Surrogate-model predictions

| Compound | Symmetry | Case | Functional | Result |
|---|---|---|---|---|
| bixbyite In2O3 | - | Ga-on-In substitution next to the Fe-on-In substitution | ML-predicted HSE06 | binding energy for all-neutral constituents -0.02 eV |
| 2H-MoS2 | - | interstitial Fe paired with the In-on-Mo substitution at nearest-neighbour distance | ML-predicted HSE06 | complex binding energy with E_F at mid-gap 1.27 eV |
| α-quartz GeO2 | P3121 | substitutional C on the Ge site and a vacancy on the O sublattice on neighbouring sites | surrogate HSE06 | binding energy (positive if they attract) (Fermi level at the conduction band's bottom) 0.21 eV |
| α-quartz SiO2 | - | Cd at a site normally held by Si and Ca substituting for Si on neighbouring sites | ML-predicted HSE06 | binding energy of the pair in charge state -1 2.06 eV |
| zinc-blende SiGe | - | Be_i-Cu_i pair, an ordered alloy | ML-HSE06 | neutral binding energy 0.58 eV |
| ZB GaAs | - | P in place of one As atom beside Ge replacing a Ga atom | surrogate HSE06 | binding energy (attraction positive) for Ge_Ga(+1) + P_As(0) → Ge_Ga–P_As(+1) -0.02 eV |
| hexagonal La2O3 | - | Fe_La-S_O pair | estimated HSE06 | binding energy (positive if they attract) (Fe_La(0) + S_O(+2) → Fe_La–S_O(+2)) 1.25 eV |
| monoclinic HfO2 | P21/c | Ag on Hf's site next to Na on Hf's site | ML-HSE06 | binding energy for Ag_Hf(-3) + Na_Hf(-3) → Ag_Hf–Na_Hf(-6) -1.49 eV |
| monoclinic ZrO2 | - | Al on Zr's site next to Si on Zr's site | estimated HSE06 | binding energy (positive if they attract) (between neutral defects) 0.79 eV |
| corundum (Al2O3) | - | Al at a site normally held by O with substitutional F on the O site as its nearest neighbour | ML-estimated HSE06 | binding energy (positive if they attract) (between neutral defects) 4.41 eV |
| bulk 2H-WS2 | - | nearest-neighbor pair of interstitial H and interstitial C | ML-HSE06 | binding energy (positive if they attract) (C_i(0) + H_i(+1) → C_i–H_i(+1)) 2.25 eV |
| c-Si | - | barium in place of one silicon atom next to copper at a silicon site | surrogate HSE06 | binding energy (positive if they attract) (between neutral defects) 2.56 eV |
| zinc-blende InP | F-43m | extra, interstitial H atom beside a Cl_i interstitial | surrogate HSE06 | charge-neutral pair binding energy 1.51 eV |
| wurtzite AlN | - | Mg on Al's site next to W on Al's site | ML-estimated HSE06 | defect-pair binding energy for Mg_Al(-1) + W_Al(-1) → Mg_Al–W_Al(-2) -0.42 eV |
| wurtzite GaN | P63mc | one Cu atom in an interstitial position directly beside substitutional Sr on the Ga site | estimated HSE06 | fixed-charge binding energy for Sr_Ga(-1) + Cu_i(+2) → Sr_Ga–Cu_i(+1) 1.34 eV |
| rock-salt MgO | - | gallium in place of one magnesium atom next to substitutional zirconium on the magnesium sublattice | ML-estimated HSE06 | complex binding energy, Ga_Mg(+1) + Zr_Mg(0) → Ga_Mg–Zr_Mg(+1) 0.57 eV |